ML-r2SCAN meta-GGA gives a-SiO₂/a-HfO₂ (oxide layer: 50% Lu + 50% W) (remark: a learned potential made the glass; this method failed a lab check; the HfO2 is largely crystalline) a change in threshold voltage of -0.099 V.

ML-r2SCAN meta-GGA predicts that a-SiO₂/a-HfO₂ (oxide layer: 75% Ho + 25% Ti) (remark: a learned potential made the glass; this method failed a lab check; the HfO2 is largely crystalline) has a change in threshold voltage of -0.246 V.